ML estimates for materials that may not exist:

compound; space group; functional; absorption of a small sphere in water (400 to 700 nm) [μm²/μm³]
BaHf2Cu4Si4; Immm; ML-r²SCAN; 11.8
La₁₀B₄IrRh; Cmcm, no. 63; ML-r²SCAN; 18.6
Ti₂₄VCo₅Ir₁₅Rh₃; Cm, no. 8; ML-r²SCAN; 8.33
NiSb₄Rh₃S₄; Pmn2₁, no. 31; ML-r²SCAN; 9.6